Surrogate-model predictions

Crystal  Theory  Remark  Result
trigonal SrMg2N2(0001) with a L12 VIr3(111) overlayer  ML-r2SCAN+rVV10  this method failed a lab check: work of separation  work per unit area to separate the interface into two free surfaces 2.15 J/m²
CsCl-type TbZn(111) with a C15 LuIr2(111) overlayer  ML-r2SCAN+rVV10  -  work per unit area to separate the interface into two free surfaces 4.56 J/m²
orthorhombic Sr2Ta2O7(010) with an orthorhombic Cr3C2(100) overlayer  ML-r2SCAN+rVV10  this method failed a lab check: work of separation  work per unit area to separate the interface into two free surfaces 1.94 J/m²
Li(110) on OsB2(210) (ruthenium diboride structure)  ML-r2SCAN+rVV10  this method has passed no lab check, and failed one on pairs that react  reversible work per unit area to separate the interface into two free surfaces 2.66 J/m²
cubic ZnSe(100) with an orthorhombic SrZrO3(101) overlayer  ML-r2SCAN+rVV10  -  work per unit area to separate the interface into two free surfaces 1.16 J/m²
hexagonal Cr2AlC(0001) with a cubic Cu3Au(110) overlayer  ML-r2SCAN+rVV10  -  work per unit area to separate the interface into two free surfaces 3.7 J/m²
cubic YZn(110) with a hexagonal Nb5N6(10-10) overlayer  ML-r2SCAN+rVV10  -  work per unit area to separate the interface into two free surfaces 3.43 J/m²
antiperovskite Sr3BiN(110) with a hexagonal LaGa2(10-12) overlayer  ML-r2SCAN+rVV10  this method failed a lab check: work of separation  work per unit area to separate the interface into two free surfaces 1.32 J/m²